Rough figures, taken from calculations and perturbed at random

## anatase TiO2, Mg_Ti-Nb_Ti pair
approximate HSE06 results
binding energy (positive if they attract) (Fermi level at the conduction band's bottom): 0.42 eV

## α-Al2O3, nearest-neighbor pair of a V_Al vacancy and a Si_Al substitution
approximate HSE06 results
remark: Si_Al–v_Al can rearrange into a lower defect; v_Al can rearrange into a lower defect
complex binding energy, Si_Al(+1) + v_Al(-1) → Si_Al–v_Al(0): 0.88 eV

## baddeleyite (ZrO2), C on O's site next to Ca on Zr's site
approximate HSE06 results
remark: the host may rearrange around C_O–Ca_Zr(+2); the host may rearrange around C_O(+4)
binding energy (positive if they attract) (C_O(+4) + Ca_Zr(-2) → C_O–Ca_Zr(+2)): 2.23 eV

## wurtzite ZnO, vacant O site with S substituting for O as its nearest neighbour
approximate HSE06 results
neutral binding energy: 0.26 eV

## bulk 2H-MoS2, C_S substitution next to Re replacing a Mo atom
approximate HSE06 results
remark: the donor level of Re_Mo is probably too deep
reaction energy gain for C_S(-1) + Re_Mo(0) → C_S–Re_Mo(-1): 0.65 eV

## InGaZnO4 (P2/m), nearest-neighbor pair of a missing In atom and N substituting for O, an ordered alloy
approximate HSE06 results
remark: N_O–v_In(+4) may not be converged; N_O(+4) may not be converged; the host may rearrange around v_In(0)
binding energy for N_O(+4) + v_In(0) → N_O–v_In(+4): 5.07 eV

## β-Si3N4, C replacing a Si atom paired with Hf in place of one Si atom
approximate HSE06 results
binding energy associated with C_Si(-1) + Hf_Si(0) → C_Si–Hf_Si(-1): 1.39 eV

## 4H-SiC, Sc-on-Si substitution next to the Sc_Si substitutional defect
approximate HSE06 results
binding energy for E_F pinned at mid-gap: -0.23 eV

## rutile SnO2 (P42/mnm), F substituting for O next to a missing Sn atom
approximate HSE06 results
remark: the host may rearrange around F_O–v_Sn(+1); F_O–v_Sn can rearrange into a lower defect; v_Sn(0) can rearrange into a lower defect; the host may rearrange around v_Sn(0); v_Sn can rearrange into a lower defect
binding energy at E_F = mid-gap: 1.44 eV

## β-Ga2O3 (C2/m), complex of a Be atom occupying a Ga site and Si in place of one Ga atom
approximate HSE06 results
binding energy of the pair in charge state +1: 0.61 eV

## hexagonal La2O3, Zr on La's site next to interstitial H
approximate HSE06 results
pair binding energy at total charge -2: 0.35 eV

## HfZrO4 (Pc), Y on Zr's site next to a vacancy of O, an ordered alloy
approximate HSE06 results
remark: the host may rearrange around Y_Zr(+1)
binding energy (positive if they attract) (Fermi level at the host's own trapped hole's level): 0.36 eV

## cubic BN, one C atom in place of a host B atom immediately neighbouring a single H interstitial
approximate HSE06 results
binding energy for C_B(+1) + H_i(0) → C_B–H_i(+1): 1.89 eV

## cubic Y2O3 (Ia-3), first-neighbour pair formed by the Zr_Y substitutional defect and a single F atom replacing O
approximate HSE06 results
binding energy when E_F lies at the conduction band's bottom: 0.24 eV

## wurtzite AlN, S on N's site next to Si on Al's site
approximate HSE06 results
complex binding energy for total charge +1: 0.8 eV

## monoclinic HfO2, substitutional C on the O sublattice paired with a F atom occupying an O site
approximate HSE06 results
binding energy in the neutral charge state: 2.88 eV

## sinoite (Si2N2O), nearest-neighbor pair of an O_N substitution and boron in place of one silicon atom
approximate HSE06 results
binding energy at E_F = the valence band's top: 0.78 eV

## rhombohedral perovskite LaAlO3, complex of Hf at an Al site and a vacancy on the La site
approximate HSE06 results
binding energy (positive if they attract) (Hf_Al(+1) + v_La(-3) → Hf_Al–v_La(-2)): 0.44 eV

## rock-salt MgO, nearest-neighbour configuration of one Ga atom in place of a host Mg atom and F on the O sublattice
approximate HSE06 results
complex binding energy, F_O(+1) + Ga_Mg(+1) → F_O–Ga_Mg(+2): -0.64 eV

## silicon, complex of aluminum replacing a silicon atom and platinum in place of one silicon atom
approximate HSE06 results
equilibrium binding energy at the conduction band's bottom: 0.11 eV

## wurtzite GaN, S on N's site next to S on N's site
approximate HSE06 results
neutral binding energy: -0.32 eV

## α-quartz SiO2, S_O-V_O complex
approximate HSE06 results
energy gain upon S_O(0) + v_O(-1) → S_O–v_O(-1): 0.37 eV

## bixbyite In2O3 (Ia-3), complex of the Sn_In substitutional defect and C on the O sublattice at nearest-neighbour separation
approximate HSE06 results
binding energy (positive if they attract) (between neutral defects): 0.02 eV

## cubic Sc2O3 (Ia-3), O vacancy as a nearest neighbour of the H_i defect
approximate HSE06 results
remark: the atom fills the vacancy
charge-conserving binding energy for v_O(+1) + H_i(-1) → v_O–H_i(0): 0.8 eV

## zinc-blende CdTe (F-43m), one As atom in place of a host Te atom adjacent to P at a site normally held by Te
approximate HSE06 results
remark: the host may rearrange around As_Te(+1); the host may rearrange around P_Te(+1)
binding energy with the Fermi level at the valence band's top: 1.03 eV

## α-quartz GeO2 (P3121), N_O-H_i complex
approximate HSE06 results
remark: the host may rearrange around N_O(+2)
Fermi-level-dependent binding energy at the host's own trapped hole's level: -1.65 eV

## zinc-blende GaAs, Si_Ga-V_Ga pair
approximate HSE06 results
remark: v_Ga can rearrange into a lower defect
binding energy for E_F pinned at the valence band's top: 0.27 eV